Note: every value here is a machine-learned estimate of the named method's result; none was calculated or measured. Some random noise has been added.

For valentinite-type Sb2O3(100) covered first with C at a dose of 9.8e14 cm^-2 and then with Cu(001) (remark: this method failed a lab check: a work of adhesion's change between two substrates), ML-predicted r2SCAN+rVV10 gives the separation energy per unit area (after relaxation, impurity kept on the side that minimizes the energy) as 0.5 J/m^2.
Based on ML-predicted r2SCAN, the work of separation (relaxed separated slabs minus the joined interface, per unit area, with the impurity on its preferred side) for the Al(001)-on-rock salt-type MgO(001) interface carrying 1.0e15 S atoms per square centimetre (remark: not checked against measurements) is estimated at 0.0 J/m^2.
This section concerns Mo(110) bonded to V-ended A15-type V3Si(001) with 1.0e15 H atoms per square centimetre in between (remark: not checked against measurements), whose work of separation (relaxed separated slabs minus the joined interface, per unit area, with the impurity on its preferred side) in ML-predicted r2SCAN is about 3.0 J/m^2.
For the work of separation for the CuPd(110)/SiO2(111) (α-cristobalite type) interface after the addition of Cl at an areal density of 8.6 nm^-2 (remark: not checked against measurements), the ML-predicted r2SCAN value is 0.0 J/m^2.
For Sn(100) on rutile-type SnO2(101) with 5.5e14 B atoms per square centimetre trapped beneath the film (remark: not checked against measurements), we find the ML-predicted r2SCAN relaxed work of adhesion to be about 0.1 J/m^2.
For an interface holding 7.6 atoms/nm² of H between Cu(001) and C40-type TaSi2(0001) (remark: this method has passed no lab check, and failed one on pairs that react), the work of separation (relaxed, with the impurity staying on whichever surface gives the lower energy) at the ML-predicted r2SCAN+rVV10 level of theory is 2.4 J/m^2.
With exchange and correlation described by ML-predicted r2SCAN+rVV10, the work of separation (relaxed separated slabs minus the joined interface, per unit area, with the impurity on its preferred side) for the CuZn(110)/rock salt-type MgO(110) junction incorporating Mn at 2/3 monolayer coverage (remark: this method failed a lab check: a work of adhesion's change between two substrates) is 2.60 J/m^2.
Going by ML-predicted r2SCAN+rVV10, the relaxed separation work (lower of the values for leaving the impurity on the film or on the substrate) for Ti-ended Mn5Si3-type Ti5Si3(0001) covered first with N at a coverage of 0.86 ML and then with Ag(111) (remark: this method has passed no lab check, and failed one on pairs that react) should be 1.1 J/m^2.
Here the relaxed separation work for Cu(001) on α-MoB-type MoB(112) with 9.1 atoms/nm² of Cl trapped beneath the film (remark: not checked against measurements) is given by ML-predicted r2SCAN as 0.6 J/m^2.
The ML-predicted r2SCAN+rVV10 prediction for the work of separation (relaxed separated slabs minus the joined interface, per unit area, with the impurity on its preferred side) of a layer of Re(0001) on a substrate of Ta-ended CuAl2-type Ta2B(001) with 1.1e15 atoms/cm² of H sandwiched between them (remark: this method has passed no lab check, and failed one on pairs that react) is 3.8 J/m^2.
Entry for the Ga(010)/rutile-type MgF2(110) stack with 3.4e14 atoms/cm² of S between the layers (remark: this method failed a lab check: a work of adhesion's change between two substrates): ML-predicted r2SCAN+rVV10 work of adhesion (energy per area to part the interface into relaxed surfaces, leaving the impurity where the energy is lower) = 0.5 J/m^2.
Property: relaxed separation energy per unit area; system: a layer of Au(111) on a substrate of Sr-ended cubic perovskite-type SrVO3(001) with O at 2/3 monolayer coverage sandwiched between them (remark: this method has passed no lab check, and failed one on pairs that react); ML-predicted r2SCAN+rVV10 value: about 1.51 J/m^2.
At the ML-predicted r2SCAN level, the relaxed film-substrate work of separation for TiN(001) in contact with fluorite-type ThO2(110) across an interface containing a sheet density of 1.3e15 C atoms per cm² (remark: not checked against measurements) is about 0.1 J/m^2.
The ML-predicted r2SCAN+rVV10 data give the relaxed work of adhesion for the Ce(111)/TiSi2(111) (C54 type) interface with 8.9e14 atoms/cm² of N (remark: this method has passed no lab check, and failed one on pairs that react) as 1.28 J/m^2.
With ML-predicted r2SCAN, the work of separation for rhombohedral perovskite-type LaAlO3(10-10) covered first with an amount of S equivalent to 0.62 ML and then with Ru(0001) (remark: not checked against measurements) is 0.1 J/m^2.
If you need the work of separation (relaxed, with the impurity staying on whichever surface gives the lower energy) for the Rh(001)/rutile-type IrO2(100) stack with C at an areal density of 4.7 nm^-2 between the layers (remark: not checked against measurements), ML-predicted r2SCAN gives about 1.6 J/m^2.
If you need the relaxed film-substrate work of separation for Cr(110) on Fe2P-type Pd2Si(11-21) with an amount of Si equivalent to 0.81 ML trapped beneath the film (remark: this method has passed no lab check, and failed one on pairs that react), ML-predicted r2SCAN+rVV10 gives about 2.6 J/m^2.
